Machine-learning estimates, not calculations

| Compound | Space group | Case | Functional | Remark | Result |
|---|---|---|---|---|---|
| rock-salt MgO | - | Y on Mg's site next to a vacancy of Mg | ML-predicted HSE06 | - | binding energy at E_F = mid-gap 1.12 eV |
| α-quartz SiO2 | - | 1NN complex of the Na_i defect with an extra K atom between lattice sites | estimated HSE06 | - | equilibrium binding energy at mid-gap -0.96 eV |
| β-Ga2O3 | C2/m | complex of an extra, interstitial Li atom and an extra, interstitial N atom | ML-HSE06 | shallow levels aren't counted | thermodynamic charge transition level (+2/+1) from the valence band 1.99 eV |
| 4H-SiC | - | one Fe atom in an interstitial position directly beside P occupying one C site | estimated HSE06 | shallow levels aren't counted | E(+2/+1) − E_VBM 1.48 eV |
| monoclinic HfO2 | - | Mg occupying one Hf site directly beside As occupying one O site | ML-HSE06 | shallow levels aren't counted | transition level for +3/+1 relative to the VBM 2.35 eV |
| zinc-blende InP | F-43m | one Sn atom in place of a host In atom immediately neighbouring As on the In sublattice | surrogate HSE06 | shallow levels aren't counted | thermodynamic +2/+1 level above the valence band 0.54 eV |
| cubic BN | - | one Cd atom in place of a host B atom paired with the Ta_B substitutional defect at nearest-neighbour distance | ML-HSE06 | shallow levels aren't counted | ε(0/-1) − E_V 4.72 eV |
| A-type La2O3 | - | N substituting for O and Cr at an interstitial site side by side | ML-estimated HSE06 | shallow levels aren't counted | +3/+2 level relative to the VBM 1.94 eV |
| HfZrO4 | Pc | K on the Hf site paired with Ta on the Hf site, an ordered alloy | estimated HSE06 | shallow levels aren't counted | transition level above valence band (+1/0) 0.95 eV |
| CdTe | F-43m | Hf migration by the interstitial mechanism, zinc-blende, charge +2 | ML-predicted HSE06 | - | migration barrier 1.24 eV |
| anatase TiO2 | - | nearest-neighbour configuration of the N-on-O substitution and substitutional Sn on the Ti site | estimated HSE06 | - | E_B (neutral) 0.12 eV |
| rhombohedral YOF | - | -1 state of the interstitial Bi atom | ML-estimated HSE06 | - | activation energy for migration 1.44 eV |
| cubic Y2O3 | Ia-3 | Ni at an interstitial site adjacent to C substituting for O | surrogate HSE06 | - | complex binding energy with E_F at the conduction band's bottom 0.59 eV |
| α-Al2O3 | R-3c | 1NN complex of Be on the Al sublattice with an interstitial Mn atom | ML-HSE06 | - | binding energy (positive if they attract) (Be_Al(-1) + Mn_i(+3) → Be_Al–Mn_i(+2)) 2.62 eV |
| rutile SnO2 | - | Ga on the Sn sublattice immediately neighbouring C substituting for O | ML-HSE06 | - | binding energy (positive if they attract) (Fermi level at the valence band's top) 2.75 eV |
| wurtzite GaN | - | substitutional Ta on the Ga site next to Si on the Ga sublattice | estimated HSE06 | - | binding energy (positive if they attract) (Fermi level at mid-gap) -0.84 eV |
| wurtzite BeO | - | Na occupying one Be site paired with substitutional Lu on the Be site at nearest-neighbour distance | ML-estimated HSE06 | shallow levels aren't counted | transition level above valence band (+2/+1) 0.14 eV |
| ZrO2 | - | mobile interstitial As carrying total charge +5, tetragonal | ML-estimated r2SCAN | - | migration enthalpy 2.62 eV |
| c-In2O3 | - | vacancy of O next to interstitial Cl | ML-HSE06 | - | defect-pair binding energy for v_O(+2) + Cl_i(+1) → v_O–Cl_i(+3) -0.42 eV |
| InGaZnO4 | P2/m | Sn on Ga's site next to Ta on Zn's site, an ordered alloy | ML-estimated HSE06 | shallow levels aren't counted | +4/+3 thermodynamic level below the CBM 0.85 eV |
| zinc-blende GaAs | - | complex of Ag occupying one Ga site and Be substituting for Ga at nearest-neighbour separation | ML-estimated HSE06 | shallow levels aren't counted | ε(0/-1) referenced to the valence band edge 0.12 eV |
| hafnon, HfSiO4 | - | nearest-neighbor pair of a Ni_i interstitial and a missing Hf atom | ML-estimated HSE06 | shallow levels aren't counted | ε(+1/0) above the valence band maximum 1.72 eV |
| Y3Al5O12 | Ia-3d | S migration by the vacancy mechanism, garnet, on O's site, paired with a vacancy of O, charge 0 | ML-r2SCAN | - | migration energy 3.6 eV |
| β-Si3N4 | P63/m | complex of gallium on the silicon site and oxygen substituting for nitrogen | estimated HSE06 | - | binding energy (attraction positive) for Ga_Si(-1) + O_N(+1) → Ga_Si–O_N(0) 1.26 eV |